According to ML-r2SCAN+rVV10 with HSE06 band edges, P42/mmc PtS(101) on R-3m Bi2Te2S(0001) has a valence band lineup (PtS measured from Bi2Te2S) of 0.18 eV.
According to ML-r2SCAN+rVV10, a Mg1 S4 Tl2(0001) slab [R-3m] has an ionization potential (IP) of 6.23 eV.
According to ML-r2SCAN meta-GGA, Fe0.49Ta0.37Nb0.14 amorphous alloy (remark: a learned potential made the glass; the modulus is about 15% above a fully relaxed glass's) has a modulus of elasticity in tension of 137 GPa.
According to ML-r2SCAN meta-GGA, C1 F1 Ge1 [P-3m1] (at a temperature of 300 K) has an isotopically pure lattice thermal conductivity of 25.6 W/m·K.
At the ML-r2SCAN meta-GGA level, S1 Sc2 Sn1 [P-6m2] shows an ωp of 3.96 eV.
At the ML-r2SCAN with HSE06 band edges level, lanthanum at the barium position (La_Ba) in Ba5 I8 O48 Sr15 [Pna2_1] (remark: further charges may be stable) shows a (+/0) CTL above the VBM of 3.18 eV.
At the ML-r2SCAN with HSE06 band edges level, the TaC–InGaAs2 (001) interface (remark: this method failed a lab check) shows a ΦBn of -0.16 eV.
At the ML-HSE06 hybrid DFT level, Cu5 O6 Pt1 Sr1 [Pmm2] shows a predicted VBM–CBM gap of 0.63 eV.
According to ML-PBE0, sulfur at the calcium position (S_Ca) in fluorite CaF2 (remark: further charges may be stable) has a (0/-) CTL above the VBM of 7.62 eV.
At the ML-HSE06 + SOC level, the junction between GaN and In0.3125Al0.6875N, (0001) orientation, at the in-plane lattice constant of In0.375Al0.625N (remark: this method failed a lab check) shows a valence band lineup (GaN measured from In0.3125Al0.6875N) of 0.21 eV.
According to ML-r2SCAN meta-GGA, Ag1 Ca2 Pt1 [P2_1/m] has an elastic shear modulus of 23.9 GPa.
According to ML-r2SCAN meta-GGA, Fe2 Ni3 Re1 [P6_3/mmc] has a predicted VBM–CBM gap of 0.00 eV.